Values estimated by a neural network for possibly hypothetical materials (not first-principles results)

[ML-r²SCAN] monoclinic BaSrRu₂S₆ (P2₁/c), (112) slab: surface energy per unit area = 0.60 J/m2